ML-r2SCAN with hybrid band edges gives amorphous Sr0.7Al0.3O0.84N0.21 on GaN (remark: a learned potential made the glass; this method failed a lab check) a conduction-band offset ΔEc (Sr0.7Al0.3O0.84N0.21 relative to GaN) of 0.9 eV.
ML-r2SCAN with hybrid band edges gives amorphous B2Th2O7 on GaN (remark: a learned potential made the glass; this method failed a lab check) a conduction-band offset ΔEc (B2Th2O7 relative to GaN) of 2.8 eV.
ML-r2SCAN with hybrid band edges predicts that the a-Sc0.6La0.4O0.91N0.39/GaN heterojunction (remark: a learned potential made the glass; this method failed a lab check) has a conduction-band offset ΔEc (Sc0.6La0.4O0.91N0.39 relative to GaN) of 1.1 eV.
ML-r2SCAN with hybrid band edges predicts that the a-TbN/SiGe3 heterojunction (remark: a learned potential made the glass; this method failed a lab check; 4f levels left out) has a conduction-band offset ΔEc (TbN relative to SiGe3) of 0.6 eV.